{"compound": "Eu6CuSiNi2Ge2P6", "space_group": "P-6m2", "method": "ML-r²SCAN", "C33 [GPa]": 115}
{"compound": "TlCuAsO4", "space_group": "I-4", "method": "ML-r²SCAN", "C33 [GPa]": 34}